Estimated by a model fitted to DFT

Crystal, Functional, Work of separation per unit area [J/m2]
film of tetragonal Ti5Te4(110) on hexagonal Tc(0001), ML-estimated r2SCAN+rVV10, 2.38
film of zircon TbVO4(110) on orthorhombic CaH2(001), ML-estimated r2SCAN+rVV10, 0.98
film of cubic VH2(111) on cubic Cu3Au(111), ML-estimated r2SCAN+rVV10, 2.25
film of hexagonal CuS(0001) on hexagonal Sc5Si3(0001), ML-estimated r2SCAN+rVV10, 3.68
Pm-3m CsPbF3(100) on P213 RuSi(100), ML-estimated r2SCAN+rVV10, 0.89
film of tetragonal MnPd(001) on cubic LaSn3(110), ML-estimated r2SCAN+rVV10, 2.49
P42/mnm RuO2(110) on C2/m TaAs2(20-1), ML-estimated r2SCAN+rVV10, 1.66
Fm-3m Rh2P(100) on Fd-3m ZrW2(111), ML-estimated r2SCAN+rVV10, 6.11